amorphous Hf91Sc9 oxynitride with 79% N was studied in ML-r2SCAN+rVV10 (remark: a learned potential made the glass), where its elastic modulus equals 171 GPa.

C<sub>28</sub>I<sub>24</sub>CoN<sub>18</sub> (P-1) was studied in ML-r2SCAN+rVV10, where its shear elastic modulus equals 6.0 GPa.

Li<sub>4</sub>Au<sub>2</sub>InSn (R3m) was studied in ML-DFT-r2SCAN, where its ΔH<sub>f</sub> equals -0.52 eV/atom.

InO (Fm-3m) was studied in ML-DFT-r2SCAN, where its estimated band gap equals 0.06 eV.